## TaPt4 (space group I4/m)
ML-r2SCAN results
unscreened Drude plasma energy: 3.50 eV

## As₈Ti (space group P6/mmm, hexagonal)
ML-r2SCAN results
unscreened Drude plasma energy: 3.24 eV

## IIrLaV (space group Fm3̄m, cubic)
ML-r2SCAN results
unscreened Drude plasma energy: 1.98 eV

## Gd₂In₃Ni₃Ru₃Sm (space group F4̄3m, cubic)
ML-r2SCAN results
unscreened Drude plasma energy: 2.98 eV

## Cr3Ir7 (space group C2/m)
ML-r2SCAN results
unscreened Drude plasma energy: 4.39 eV

## AgCu₅Pd₆ (space group Cmmm, orthorhombic)
ML-r2SCAN results
unscreened Drude plasma energy: 5.82 eV

## Ag4InBi (space group P-4m2)
ML-r2SCAN results
unscreened Drude plasma energy: 5.89 eV

## GaPtRu₂ (space group Fm3̄m, cubic)
ML-r2SCAN results
unscreened Drude plasma energy: 5.93 eV

## GaMn₂Rh₂ (space group R3̄m, rhombohedral)
ML-r2SCAN results
unscreened Drude plasma energy: 3.59 eV

## AlH₂Nb₂₈Sc (space group I4̄2m, tetragonal)
ML-r2SCAN results
unscreened Drude plasma energy: 4.26 eV

## Pd8SnAs2 (space group P-1)
ML-r2SCAN results
unscreened Drude plasma energy: 4.11 eV

## AlW₃Zr₂ (space group Pmmn, orthorhombic)
ML-r2SCAN results
unscreened Drude plasma energy: 3.53 eV

## AsIr₆Sb (space group P4/mmm, tetragonal)
ML-r2SCAN results
unscreened Drude plasma energy: 3.48 eV

## Al₂Cu₃La (space group Cmmm, orthorhombic)
ML-r2SCAN results
unscreened Drude plasma energy: 5.08 eV

## Ir₂SbY₅ (space group Pm3̄m, cubic)
ML-r2SCAN results
unscreened Drude plasma energy: 2.43 eV

## Ga₃PtSc₂ (space group Fmmm, orthorhombic)
ML-r2SCAN results
unscreened Drude plasma energy: 4.03 eV

## BiMg₈Pd₂Pt₇Y₅ (space group R3̄m, rhombohedral)
ML-r2SCAN results
unscreened Drude plasma energy: 3.65 eV

## AgAl₅LaPd (space group Imm2, orthorhombic)
ML-r2SCAN results
unscreened Drude plasma energy: 4.68 eV

## CrTiVW (space group P4mm, tetragonal)
ML-r2SCAN results
unscreened Drude plasma energy: 4.54 eV

## Ag₄As₃GeSr₂ (space group P3̄, trigonal)
ML-r2SCAN results
unscreened Drude plasma energy: 2.58 eV

## Sr2ScPt3Ge4 (space group P-4m2)
ML-r2SCAN results
unscreened Drude plasma energy: 4.11 eV

## Ag₆Ba₂InSi (space group C2/m, monoclinic)
ML-r2SCAN results
unscreened Drude plasma energy: 3.24 eV

## AsMgRu (space group P4/nmm, tetragonal)
ML-r2SCAN results
unscreened Drude plasma energy: 3.52 eV

## ScZn4NiRhAu (space group F-43m)
ML-r2SCAN results
unscreened Drude plasma energy: 4.78 eV

## ScPt2PdB (space group P4/mmm)
ML-r2SCAN results
unscreened Drude plasma energy: 2.81 eV

## N₂PdSc₃ (space group P6₃/mmc, hexagonal)
ML-r2SCAN results
unscreened Drude plasma energy: 3.37 eV

## CuO₈W₂Yb (space group P2/c, monoclinic)
ML-r2SCAN results
unscreened Drude plasma energy: 0.94 eV

## AlInMgSr (space group F4̄3m, cubic)
ML-r2SCAN results
unscreened Drude plasma energy: 4.36 eV

## IrNiSn₂Y₆ (space group Cmcm, orthorhombic)
ML-r2SCAN results
unscreened Drude plasma energy: 2.17 eV

## La4SbAsSe2 (space group P2/m)
ML-r2SCAN+rVV10 results
unscreened Drude plasma energy: 3.76 eV

## Ag₃In₄La₂Mg (space group P4̄m2, tetragonal)
ML-r2SCAN results
unscreened Drude plasma energy: 4.52 eV

## AlGe₃Ir₄Zr₂ (space group P4̄m2, tetragonal)
ML-r2SCAN results
unscreened Drude plasma energy: 3.51 eV